Estimates for ideal, clean interfaces

| compound | theory | remark | work of separation W_sep [J/m²] |
|---|---|---|---|
| Mo2B (001) grown on hexagonal MoS2 (0001) | estimated r2SCAN+rVV10 | this method failed a lab check: work of separation | 1.9 |
| ZrB2 (10-11) grown on CuAl2 (110) | estimated r2SCAN+rVV10 | - | 2.7 |
| rhombohedral BaTiO3 (11-20) grown on AgInS2 (110) | estimated r2SCAN+rVV10 | - | 1.1 |
| P63/mmc Os(10-11) on P-1 HfZrO4(001) [baddeleyite (001)] | estimated r2SCAN+rVV10 | this method failed a lab check: work of separation | 2.1 |
| I4/mcm W2B(101) on P63mc Ru7B3(11-20) | estimated r2SCAN+rVV10 | - | 6.3 |
| CuBr (110) grown on CdF2 (110) | estimated r2SCAN+rVV10 | - | 0.6 |
| BiFeO3 (11-20) grown on TlCl (110) | estimated r2SCAN+rVV10 | - | 0.8 |
| Au(001) on PtSi(210) (MnP structure) | estimated r2SCAN+rVV10 | this method has passed no lab check, and failed one on pairs that react | 2.3 |
| VIr3 (111) grown on TaTe2 (20-1) | estimated r2SCAN+rVV10 | - | 1.6 |
| TiAl(101) on OsB2(210) (ruthenium diboride structure) | estimated r2SCAN+rVV10 | this method has passed no lab check, and failed one on pairs that react | 4 |
| Sr(111) on TiSi-ended Ti5Si3(10−11) (Mn5Si3 structure) | estimated r2SCAN+rVV10 | this method has passed no lab check, and failed one on pairs that react | 1.8 |
| Te (10-10) grown on Ge (111) | estimated r2SCAN+rVV10 | - | 0.8 |
| PtIn2 (111) grown on BaAl2O4 (0001) | estimated r2SCAN+rVV10 | this method failed a lab check: work of separation | 1.1 |
| Os (0001)/B-terminated aluminium diboride-structured ZrB2 (0001) | estimated r2SCAN+rVV10 | this method has passed no lab check, and failed one on pairs that react | 5.4 |
| NbGa3 (112) grown on rhombohedral LaAlO3 (11-20) | estimated r2SCAN+rVV10 | this method failed a lab check: work of separation | 1.2 |
| AlSb (110) grown on AgCoO2 (10-10) | estimated r2SCAN+rVV10 | - | 1.4 |
| Os (0001)/B-terminated aluminium diboride-structured ScB2 (11−21) | estimated r2SCAN+rVV10 | this method has passed no lab check, and failed one on pairs that react | 4.9 |
| CuSe2 (001) grown on BiNbO4 (110) | estimated r2SCAN+rVV10 | this method failed a lab check: work of separation | 0.6 |
| Pm-3m ScF3(110) on Pnnm InS(010) | estimated r2SCAN+rVV10 | - | 0.8 |
| Ta2GaC (0001) grown on CaHBr (001) | estimated r2SCAN+rVV10 | this method failed a lab check: work of separation | 0.3 |
| Hf3AlN (010) grown on NbRu (111) | estimated r2SCAN+rVV10 | - | 4.6 |
| ZrSi2 (010) grown on SnS2 (0001) | estimated r2SCAN+rVV10 | this method failed a lab check: work of separation | 2.1 |
| SrTl (110) grown on FeSe2 (010) | estimated r2SCAN+rVV10 | this method failed a lab check: work of separation | 1.3 |
| Ta4N5 (100) grown on In (101) | estimated r2SCAN+rVV10 | - | 1.6 |
| As2Te3 (001) grown on TlBiS2 (0001) | estimated r2SCAN+rVV10 | - | 0.3 |
| WS2 (0001) grown on BaAgSb (0001) | estimated r2SCAN+rVV10 | - | 0.5 |
| Pt(111) on Y2Si2O7(110) (thortveitite structure) | estimated r2SCAN+rVV10 | this method failed a lab check: a work of adhesion's change between two substrates | 1.1 |
| rhombohedral MoS2 (0001) grown on Na2O (110) | estimated r2SCAN+rVV10 | - | 0.4 |
| AuZn (110) grown on Mo2GaC (0001) | estimated r2SCAN+rVV10 | - | 3.8 |
| Pnma FeB(110) on Pnnm CuSe2(101) | estimated r2SCAN+rVV10 | - | 1.9 |
| FeNi (001) grown on Ba3SiO5 (112) | estimated r2SCAN+rVV10 | this method failed a lab check: work of separation | 0.4 |
| Fd-3m NdMg2(111) on I4/m CsAgO(101) | estimated r2SCAN+rVV10 | this method failed a lab check: work of separation | 1.2 |